| crystal | symmetry | method | α (VB spin splitting) [eV Å] |
|---|---|---|---|
| C14H17I3O4S | No. 2 | ML-r²SCAN with spin–orbit coupling | 0.000 |
| C12H6Br4 | No. 15 | ML-r²SCAN with spin–orbit coupling | 0.000 |
| Y2SiO5 (yttrium orthosilicate) | No. 62 | ML-r²SCAN with spin–orbit coupling | 0.000 |
| Cs2GeSe3 | C2/m | ML-r²SCAN with spin–orbit coupling | 0.000 |
| Fr2AgMg2F7 | I4/mmm | ML-r²SCAN with spin–orbit coupling | 0.000 |
| K2BaSnTe4 | I-42m | ML-r²SCAN with spin–orbit coupling | 0.148 |
| C14H21SO4 | No. 2 | ML-r²SCAN with spin–orbit coupling | 0.000 |
| Ag2ZnI4 (silver tetraiodozincate) | No. 31 | ML-r²SCAN with spin–orbit coupling | 0.109 |